Estimates, from a fitted model

Columns: ML-estimated Poisson ratio; ML-estimated highest phonon frequency [wavenumbers]; ML-estimated Debye temperature θ_D [kelvin]
V₂SiSe = 0.25 443 428
titanium niobium aluminum nitride Ti₂Nb₃Al₂N₃ = 0.24 618 539
Zr6SiAgC4 = 0.24 621 485
SrFe₂Sb₁.₂₈P₀.₇₂ (space group I4/mmm, no. 139) = 0.26 336 266
copper germanide CuGe = 0.30 251 330
SiC₁.₀₁₇B₀.₀₀₃Al₀.₀₁₂ = 0.17 887 1085